Learned estimates of DFT results for real and hypothetical materials.

Compound; Space group; Case; Theory; Activation barrier for hopping [eV]
SrRh2O4; I41md; Sr migration by the vacancy mechanism, charge: 2, path: the easiest; ML-HSE06 on a learned potential's paths; 1.18
HgNa2GeTe4; #139; V_Na migration, ion charge: 1, path: the easiest; ML-r2SCAN+rVV10 on a learned potential's paths; 0.45
InCd2TiHf; #38; diffusion of interstitial Cd, path: the easiest; ML-r2SCAN on a learned potential's paths; 0.12
SnMg4O5; #79; V_O migration, ion charge: -2, path: the easiest; ML-r2SCAN on a learned potential's paths; 1.46